IrNbAs [Pnma], (112) facet / an ML model of the study of adsorption in HSE06 (starting from r²SCAN's structures) / CO adsorption energy (HSE06) -2.00 eV
WZr₁₅C₁₆ [P-3m1], (0001) facet / an ML model of the study of adsorption in HSE06+D4 (starting from r²SCAN+rVV10's structures) / CO adsorption energy (HSE06+D4) -2.26 eV